# Values estimated by a neural network for known or invented materials (not calculations)

When the (Na_Bi + Bi_Na) defect complex in Na3BiS3 [P213] (charge: 0) is calculated with ML-r²SCAN+rVV10, the energy to exchange two nearby atoms is 0.8 eV.

We ran ML-HSE06+SOC on In0.1875Al0.5625Ga0.25As0.875P0.125/In0.25Al0.5625Ga0.1875As0.5Sb0.5 on GaSb(001) (remark: this method failed a lab check) and found that its electron barrier from the first layer into the second is 0.3 eV.

When an isolated Si solute atom in titanium [P6/mmm] is calculated with ML-r2SCAN, the heat of solution from its element is -1.3 eV.

We ran ML-r2SCAN on a neutral nitrogen vacancy (VN) in ScHf6N3 [P21/m] (N-rich) and found that its formation energy is 4.1 eV.

When amorphous Al42Si32B26 oxide is calculated with ML-r²SCAN+rVV10 (remark: a learned potential made the glass), the formation energy is -2.9 eV/atom.

We ran ML-r²SCAN+rVV10 on amorphous Ge46Cu38Zr10Si6 oxide (remark: a learned potential made the glass) and found that its Young's modulus is 70 GPa.

We ran ML-r²SCAN+rVV10 on the (0 0 1) surface plane of lanthanum tantalate [P21/c] and found that its ionization potential is 6.1 eV.

We ran ML-r2SCAN on ScMgZn2 [I4/mmm] and found that its plasma frequency is 5.1 eV.

When Zr3C [Fddd] is calculated with ML-PBEsol, the resistivity at 300 K is 77 μΩ cm.

We ran ML-r²SCAN with HSE06's shift on glassy Ge13Sb29Se28Te30 (remark: a learned potential made the glass; this method failed a lab check) and found that its estimated Tauc gap is 0.9 eV.

When glassy Ga18Ge29Se30Te23 is calculated with ML-r²SCAN+rVV10 (remark: a learned potential made the glass), the Young's modulus is 33 GPa.

We ran ML-r2SCAN on the (1 1 0) surface plane of ZnCo2SiRh4 [I4/m] and found that its work function is 4.6 eV.